Surrogate-model predictions

We ran ML-predicted HSE06 on N_i^+3 in Cu2O (Pn-3m) (cuprite) and found that its migration energy is 1.13 eV.